Surrogate-model predictions

## SiGe, ordered as zinc blende (the real alloy is random), nearest-neighbour configuration of Fe at an interstitial site and H at an interstitial site
ML-predicted HSE06 results
equilibrium binding energy at the conduction band's bottom: 0.42 eV

## germanium, Al_Ge-Cu_Ge complex
surrogate HSE06 results
remark: shallow levels aren't counted
ε(-1/-2) above the valence band maximum: 0.19 eV

## rhombohedral perovskite LaAlO3, nearest-neighbour pair of one In atom in place of a host Al atom and an interstitial Na atom
ML-HSE06 results
energy released by the reaction In_Al(+1) + Na_i(+1) → In_Al–Na_i(+2): 0.01 eV

## 3C-SiC, interstitial Cr next to interstitial K
surrogate HSE06 results
stabilization energy of the pair in Cr_i(+2) + K_i(+1) → Cr_i–K_i(+3): -0.57 eV

## bulk 2H-WS2, Hf_int(+1)
ML-estimated r2SCAN results
migration barrier: 1.7 eV

## HfO2 (Pca21), K on Hf's site next to Mg on Hf's site
estimated HSE06 results
remark: shallow levels aren't counted
position of the -3/-5 level above the VBM: 2.45 eV

## wurtzite GaN (P63mc), copper interstitial paired with a Ga_i interstitial
ML-HSE06 results
energy lowering upon pairing, Cu_i(-1) + Ga_i(+1) → Cu_i–Ga_i(0): 1.66 eV

## hexagonal La2O3, nearest-neighbour configuration of the F_i defect and Y occupying one La site
surrogate HSE06 results
binding energy (positive if they attract) (Y_La(0) + F_i(-1) → Y_La–F_i(-1)): 0.23 eV

## Hf0.5Zr0.5O2 in hafnia's polar orthorhombic form, with Hf and Zr in alternate (001) planes, Ag on Zr's site next to Mg on Zr's site
ML-estimated HSE06 results
remark: shallow levels aren't counted
location of ε(-4/-5) above the valence band edge: 2.3 eV

## Ga2O3 (C2/m), interstitial C diffusion, β-phase, charge -2
ML-predicted r2SCAN results
activation energy for migration: 1.52 eV

## Cu2O (Pn-3m), Br in place of one O atom next to Si in place of one O atom
estimated HSE06 results
energy gain upon Br_O(-1) + Si_O(0) → Br_O–Si_O(-1): 0.18 eV

## bulk 2H-MoS2, F_S-Sb_Mo complex
ML-estimated HSE06 results
pair binding energy (F_S(0) + Sb_Mo(-1) → F_S–Sb_Mo(-1)): 0.37 eV